Estimated by a model fitted to DFT

With ML-predicted r2SCAN+rVV10, we obtain for cubic ZrRu(100) on a cubic NiMnSb(100) substrate a work of separation of 3.89 J/m². With ML-predicted r2SCAN+rVV10, we obtain for hexagonal Co(10-11) on a chalcopyrite AgInTe2(110) substrate (remark: this method failed a lab check: work of separation) a work of separation of 1.72 J/m². With ML-predicted r2SCAN+rVV10, we obtain for fcc Au(100) on a cubic SrPd2(100) substrate a work of separation of 2.59 J/m². Calculations on R3m GeTe(11-20) on I4/mcm RbN3(112) with ML-predicted r2SCAN+rVV10 yield a work of separation of 0.38 J/m². Calculations on trigonal Ti6O(0001) on a hexagonal Na3P(0001) substrate with ML-predicted r2SCAN+rVV10 (remark: this method failed a lab check: work of separation) yield a work of separation of 1.15 J/m². With ML-predicted r2SCAN+rVV10, we obtain for CsCl-type PrHg(100) on a rhombohedral RbNdSe2(10-14) substrate (remark: this method failed a lab check: work of separation) a work of separation of 1.12 J/m². Calculations on L10 MnPt(001) on a fcc Pt(111) substrate with ML-predicted r2SCAN+rVV10 yield a work of separation of 4.95 J/m². With ML-predicted r2SCAN+rVV10, we obtain for tetragonal CuBSe2(110) on a tetragonal BaTiO3(100) substrate a work of separation of 0.46 J/m². With ML-predicted r2SCAN+rVV10, we obtain for the monoclinic tungsten trioxide-structured WO3(001)–Li(110) interface (remark: this method failed a lab check: a work of adhesion's change between two substrates) a work of separation of 2.7 J/m². Calculations on P21 HfZrO4(001) [ferroelectric hafnia (100)] on Fm-3m PbF2(110) with ML-predicted r2SCAN+rVV10 yield a work of separation of 0.78 J/m². With ML-predicted r2SCAN+rVV10, we obtain for cubic Fe4N(111) on a fcc Pd(111) substrate a work of separation of 4.89 J/m². Calculations on cubic TiN(100) on a cubic FeNi3(111) substrate with ML-predicted r2SCAN+rVV10 yield a work of separation of 2.37 J/m². Calculations on fluorite-type NiSi2(111) on a monoclinic TiS3(10-1) substrate with ML-predicted r2SCAN+rVV10 (remark: this method failed a lab check: work of separation) yield a work of separation of 0.89 J/m². With ML-predicted r2SCAN+rVV10, we obtain for tetragonal Mo2B(001) on a cubic PtP2(100) substrate (remark: this method failed a lab check: work of separation) a work of separation of 4.31 J/m². Calculations on R-3m Pt2Te3(0001) on I4/mcm Ni2B(110) with ML-predicted r2SCAN+rVV10 yield a work of separation of 2.15 J/m². Calculations on Pnma TcP3(100) on P63mc AlN(10-10) with ML-predicted r2SCAN+rVV10 yield a work of separation of 2.32 J/m². Calculations on cubic YSe(100) on a cubic Si(100) substrate with ML-predicted r2SCAN+rVV10 (remark: this method failed a lab check: work of separation) yield a work of separation of 1.7 J/m². With ML-predicted r2SCAN+rVV10, we obtain for trigonal IrGe4(10-10) on an orthorhombic LaRh(010) substrate a work of separation of 2.43 J/m². With ML-predicted r2SCAN+rVV10, we obtain for tetragonal Y2BiO2(001) on a cubic LuMg(100) substrate a work of separation of 3.04 J/m². Calculations on hexagonal PtSn(10-10) on a trigonal HfTe2(0001) substrate with ML-predicted r2SCAN+rVV10 yield a work of separation of 0.49 J/m². Calculations on cubic YZn(110) on a pyrochlore Ca2Ta2O7(110) substrate with ML-predicted r2SCAN+rVV10 (remark: this method failed a lab check: work of separation) yield a work of separation of 1.4 J/m². With ML-predicted r2SCAN+rVV10, we obtain for monoclinic TaSb2(001) on a cubic Si(111) substrate (remark: this method failed a lab check: work of separation) a work of separation of 3.09 J/m². With ML-predicted r2SCAN+rVV10, we obtain for cubic LaPd3(110) on a tetragonal CuAl2(211) substrate a work of separation of 3.54 J/m². Calculations on D0a TaNi3(001) on a tetragonal MoO2(100) substrate with ML-predicted r2SCAN+rVV10 yield a work of separation of 1.96 J/m². With ML-predicted r2SCAN+rVV10, we obtain for hexagonal WC(10-11) on a CrB-type NiB(010) substrate a work of separation of 3.73 J/m². With ML-predicted r2SCAN+rVV10, we obtain for cubic ZrRu(100) on an orthorhombic Te2SO7(110) substrate (remark: this method failed a lab check: work of separation) a work of separation of 3.25 J/m². Calculations on tetragonal SrNb4O6(001) on a tetragonal TaO2(110) substrate with ML-predicted r2SCAN+rVV10 yield a work of separation of 1.49 J/m². With ML-predicted r2SCAN+rVV10, we obtain for cubic SrPd2(100) on a B2 VTc(110) substrate a work of separation of 3.06 J/m². With ML-predicted r2SCAN+rVV10, we obtain for orthorhombic SrZnO2(001) on a hexagonal BN(0001) substrate a work of separation of 0.58 J/m². Calculations on marcasite-type CuSe2(101) on a rock-salt PaAs(100) substrate with ML-predicted r2SCAN+rVV10 yield a work of separation of 2.38 J/m². Calculations on I4/mcm Mo5Si3(110) on Pnma YScO3(001) with ML-predicted r2SCAN+rVV10 (remark: this method failed a lab check: work of separation) yield a work of separation of 1.8 J/m². With ML-predicted r2SCAN+rVV10, we obtain for P6/mmm VB2(10-12) on I4/mmm VNi3(101) a work of separation of 4.91 J/m².